# Properties predicted by machine learning for materials that may not exist (not simulated directly)

CNNiP3 (Imm2, no. 44) by ML-DFT-r2SCAN (remark: without LO-TO splitting) → highest zone-center phonon 1523 cm-1
CrMn2NbO6 (R3, no. 146) by ML-r2SCAN+U (remark: without LO-TO splitting) → highest zone-center phonon 738 cm-1